{"formula": "La6Zr6Sn4Te6SeS", "sg": "P1", "xc": "ML-r2SCAN+rVV10", "minimum plasma energy ħω_p [eV]": 1.56}
{"formula": "Ga2Sc3Sn4", "sg": "Cm", "xc": "ML-r²SCAN", "minimum plasma energy ħω_p [eV]": 2.93}
{"formula": "Zr3VPd12", "sg": "P4/mmm", "xc": "ML-r²SCAN", "minimum plasma energy ħω_p [eV]": 1.89}
{"formula": "Th4Zn3Ga2", "sg": "C2/m", "xc": "ML-r²SCAN", "minimum plasma energy ħω_p [eV]": 2.11}
{"formula": "CuTa3", "sg": "P63/mmc", "xc": "ML-r²SCAN", "minimum plasma energy ħω_p [eV]": 3.79}
{"formula": "Nb5Cr", "sg": "Cmmm", "xc": "ML-r²SCAN", "minimum plasma energy ħω_p [eV]": 5.09}
{"formula": "Eu2Hf2Se3O3", "sg": "P6/mmm", "xc": "ML-r²SCAN", "minimum plasma energy ħω_p [eV]": 0.30}
{"formula": "Sr5Cd2Ga5", "sg": "C2/m", "xc": "ML-r²SCAN", "minimum plasma energy ħω_p [eV]": 2.05}
{"formula": "ScPt2B", "sg": "P3m1", "xc": "ML-r²SCAN", "minimum plasma energy ħω_p [eV]": 2.56}
{"formula": "Y3SAl3Sn2", "sg": "P-62m", "xc": "ML-r²SCAN", "minimum plasma energy ħω_p [eV]": 2.65}
{"formula": "ScNb5B5", "sg": "C2/m", "xc": "ML-r²SCAN", "minimum plasma energy ħω_p [eV]": 3.01}
{"formula": "La8InNi2Pd3Rh6", "sg": "R3m", "xc": "ML-r²SCAN", "minimum plasma energy ħω_p [eV]": 2.10}
{"formula": "TiRhBN", "sg": "P4/nmm", "xc": "ML-r²SCAN", "minimum plasma energy ħω_p [eV]": 4.06}
{"formula": "Sc3FeAl3Sn2", "sg": "P-62m", "xc": "ML-r²SCAN", "minimum plasma energy ħω_p [eV]": 0.80}
{"formula": "Zr5GeP2", "sg": "I4/mcm", "xc": "ML-r²SCAN", "minimum plasma energy ħω_p [eV]": 2.22}
{"formula": "V2RhW", "sg": "P-42m", "xc": "ML-r²SCAN", "minimum plasma energy ħω_p [eV]": 3.87}